Machine-learning estimates, not calculations

La (111)/BN (0001) (layered boron nitride type) stack / estimated r²SCAN+rVV10 (remark: this method failed its lab check) / work of separation 0.33 J/m²
hexagonal AuSn (101̄0) covered by tetragonal NbAs (101) / estimated r²SCAN+rVV10 / work of separation 1.83 J/m²